## melt-quenched amorphous Hf0.2Si0.21Te0.28Se0.31
ML-r2SCAN+rVV10 results
remark: a learned potential made the glass
formation energy E_f: -0.55 eV per atom

## Fm-3m TiN (100) on a Pnma Ca2Si (100) substrate
ML-r2SCAN+rVV10 results
remark: this method failed a lab check
work of separation W_sep: 0.81 J m-2

## Al4Zn2Te3Se5 [P21], (001) surface
ML-r2SCAN results
surface energy γ: 0.40 J m-2

## InLiTh2 [Fm-3m, No. 225]
ML-r2SCAN results
incompressibility: 56 GPa

## CoNbO4 [I41/a], Nb on Co's site
ML-r2SCAN with HSE06 band edges results
remark: further charges may be stable
(0/+) level relative to the valence band maximum: 2.91 eV

## ClF9GeSn [P4/mmm, No. 123], (001) face, from the bulk band edges
ML-HSE06 results
VBM depth below vacuum: 10.94 eV

## ordered ZnSe0.75S0.25 [R3m, No. 160], nickel interstitial defect
an ML model of the study of a defect (r2SCAN, against HSE06's band edges) results
remark: further charges may be stable
ΔE_f of the defect at midgap under optimal growth conditions for its formation: 1.78 eV

## C2/m Sr2Ru3O10(110) on Cc Ga2S3(010)
ML-r2SCAN+rVV10 results
remark: this method failed a lab check
work of separation W_sep: 1.02 J m-2